Neural-network predictions for real and hypothetical materials (not simulated directly):

compound & symmetry & functional & estimated band gap [eV] \\
\hline
Zr$_6$PbTe$_2$ & P-62m & ML-DFT-r2SCAN & 0.00 \\
Sr$_3$Mg$_3$Ag$_8$ & Cmmm & ML-DFT-r2SCAN & 0.00 \\